1. Sr2IrBiN (space group P4/mmm), (102) surface: ML-r²SCAN electron work function 2.99 eV
2. Pd3SbP2(01-11) (space group P-3m1): ML-r2SCAN+rVV10 electron work function 4.85 eV
3. RhTlBi4(001) (space group Cmcm): ML-r2SCAN+rVV10 electron work function 3.94 eV
4. eta carbide (Fe2C), (010) surface: ML-r²SCAN electron work function 4.16 eV